Calculated results with some random noise added

With approximate HSE06 hybrid DFT, we obtain for Be hopping between interstitial positions in bulk 2H-tungsten(IV) selenide (2+ charge state) a migration barrier (within the (0 0 1) plane) of 0.17 eV. Calculations on Si hopping between interstitial positions in bulk 2H-moly disulfide (neutral charge state) with approximate HSE06 hybrid DFT yield a migration barrier (within the (0 0 1) plane) of 0.79 eV. With approximate r2SCAN meta-GGA, we obtain for S hopping between interstitial positions in zinc-blende gallium monoarsenide (neutral charge state) a migration barrier (in all three dimensions) of 0.83 eV. With approximate HSE06 hybrid DFT, we obtain for Br hopping between interstitial positions in bulk 2H-tungsten(IV) sulfide (1- charge state) (remark: r2SCAN's barrier changed by -0.40 eV from the smaller supercell to the larger, so it may not be converged in the cell's size) a migration barrier (within the (0 0 1) plane) of 0.51 eV. Calculations on migration of the C_O–V_O pair in monoclinic hafnium(IV) oxide (neutral charge state) with approximate r2SCAN meta-GGA yield a migration barrier (along [0 1 0]) of 2.71 eV. Calculations on Ca hopping between interstitial positions in zinc-blende gallium(III) antimonide (2+ charge state) with approximate r2SCAN meta-GGA yield a migration barrier (in all three dimensions) of 1.1 eV. With approximate r2SCAN meta-GGA, we obtain for Al hopping between interstitial positions in zinc-blende ZnSe (1+ charge state) a migration barrier (in all three dimensions) of 1.14 eV. With approximate r2SCAN meta-GGA, we obtain for migration of the Re_Ti–V_Ti pair in hcp titanium a migration barrier (within the (0 0 1) plane) of 0.28 eV. With approximate HSE06 hybrid DFT, we obtain for K migration by the interstitial mechanism in Cu2O in Pn-3m (cuprite, charge +1) a migration barrier (in all three dimensions) of 0.25 eV. With approximate HSE06 hybrid DFT, we obtain for S migration by the vacancy mechanism in InP in F-43m (zinc-blende, on P's site, paired with a vacancy of P, charge +2) (remark: The guest and the vacancy have formal charges of one sign, so they may repel, and be kept together only by the definition) a migration barrier (in all three dimensions) of 2.19 eV. Calculations on Mn hopping between interstitial positions in hexagonal boron nitride (neutral charge state, unpaired electrons: 3) with approximate HSE06 hybrid DFT yield a migration barrier (within the (0 0 1) plane) of 0.45 eV. With approximate r2SCAN meta-GGA, we obtain for Ta hopping between interstitial positions in monoclinic zirconium(IV) oxide (5+ charge state) (remark: The lowest form's or the saddle's largest moves, in the smaller cell and then in HSE06, add up to over 0.8 Å, so HSE06's value is less sure) a migration barrier (along [1 0 1]) of 1.88 eV.